Learned estimates of DFT results for materials that may not exist (not calculations)

Within ML-r2SCAN with HSE06 band edges, La on Sr's site in Sr2LaBiO6 in C2/m (in the growth that favours it most) (remark: further charges may be stable) is found to have a formation energy with the Fermi level at midgap of -0.37 eV.
Se$_{Y}$ in BaY$_2$(SeO$_3$)$_4$ in P$\bar{1}$, #2 (at the chemical potential limit most favorable to the defect) was studied in ML-r2SCAN with HSE06 band edges (remark: further charges may be stable), where its formation energy with the Fermi level at midgap equals 1.17 eV.
Within an ML model of the study of a defect (r2SCAN, against HSE06's band edges), interstitial N in Be2Si2AsP3 in C2 (remark: further charges may be stable) is found to have a defect formation energy for a midgap Fermi level, minimized over the allowed atomic chemical potentials of 3.66 eV.
Within ML-r2SCAN with HSE06 band edges, F$_{Se}$ in PbHgSe$_2$ in P3m1, #156 (at the chemical potential limit most favorable to the defect) (remark: further charges may be stable) is found to have a formation energy with the Fermi level at midgap of 0.63 eV.